Calculated results with some random noise added

According to approximate HSE06, P on Si's site next to a vacancy of Si in 3C-SiC (space group F-43m) (remark: P_Si–v_Si(+1) can rearrange into a lower defect; P_Si–v_Si can rearrange into a lower defect; v_Si can rearrange into a lower defect) has a pair binding energy (> 0 is attractive) for P_Si• + Va_Si× → (P_Si–Va_Si)• of 0.2 eV. At the approximate HSE06 level, Al on Si's site next to Zr on Si's site in alpha-quartz SiO2 (space group P3221) (remark: the host may rearrange around Al_Si–Zr_Si(+1)) shows a pair binding energy (> 0 is attractive) for Al_Si• + Zr_Si× → (Al_Si–Zr_Si)• of -0.16 eV. At the approximate r2SCAN level, interstitial Fe (Fe_i) diffusion in BN (boron nitride) (space group F-43m) (zinc-blende, charge state 0, unpaired electrons: 2) shows a migration energy (Em) for three-dimensional transport of 0.92 eV. At the approximate HSE06 level, Nb at the Hf position complexed with Sn at the Hf position (NbHf–SnHf) in monoclinic hafnium dioxide shows a (0/2−) thermodynamic transition level above the valence band edge of 4.25 eV. According to approximate HSE06, a vacant N site complexed with an interstitial H atom (Va_N–H_i) in beta-trisilicon tetranitride has a pair binding energy (> 0 is attractive) for Va_N• + H_i• → (Va_N–H_i)•• of -0.16 eV. At the approximate HSE06 level, As on N's site next to B on Ga's site in wurtzite GaN (space group P63mc) shows a pair binding energy (> 0 is attractive) for As_N× + B_Ga× → (As_N–B_Ga)× of 0.99 eV. According to approximate HSE06, Al at the Zr position complexed with La at the Hf position (AlZr–LaHf) in ordered Hf0.5Zr0.5O2 (space group Pc) (an ordered alloy) (remark: the host may rearrange around Al_Zr–La_Hf(+2); the host may rearrange around Al_Zr(+1); the host may rearrange around La_Hf(+2)) has a pair binding energy (> 0 is attractive) for Fermi level at the host's own trapped hole's level of 1.42 eV. At the approximate HSE06 level, La migration by the vacancy mechanism in In2O3 (space group Ia-3) (bixbyite, on In's site, paired with a vacancy of In, charge -3) shows a migration energy (Em) for three-dimensional transport of 2.45 eV.